Values estimated by a neural network for real and hypothetical materials (not first-principles results)

crystal; space group; method; reflectivity (550 nm) [%]
VNi3P3; Pnma, orthorhombic; ML-r²SCAN+rVV10; 50.1
AlHPdF2; P-3m1; ML-DFT-r2SCAN; 37.8
CaSc4Ga5; I4/m, tetragonal; ML-DFT-r2SCAN; 56.9
TiTc2; Cmcm; ML-DFT-r2SCAN; 61.4
CuTh4Te4Se4; F-43m, cubic; ML-DFT-r2SCAN; 33.2
CaZn2Ni2; I4/mmm; ML-DFT-r2SCAN; 61.3
Al2Mg5In; Amm2, orthorhombic; ML-DFT-r2SCAN; 87.1
Ta2CuPdAu8; Cmmm, orthorhombic; ML-DFT-r2SCAN; 53.2
Y2Sc2Cu9Au2; Amm2, orthorhombic; ML-DFT-r2SCAN; 50.8
ZrTiAuO; Cmcm; ML-DFT-r2SCAN; 54.8
LiCuSb; P63mc; ML-DFT-r2SCAN; 16.0
LaZn3GaSi; P6/mmm; ML-DFT-r2SCAN; 62.3
LuU4O4S5; I4/mmm, tetragonal; ML-DFT-r2SCAN; 21.7
Ag2ScSbTe4; P2/m, monoclinic; ML-r²SCAN+rVV10; 58.0
NiRuGa2; P4/mmm, tetragonal; ML-DFT-r2SCAN; 49.7
Mo6AlCu; Pm-3, cubic; ML-DFT-r2SCAN; 60.7